| Formula | Symmetry | Functional | Density of states effective mass of holes [m₀] |
|---|---|---|---|
| Sn₂ZnHgS₆ | C2/c, #15 | ML-r2SCAN+rVV10 | 2.29 |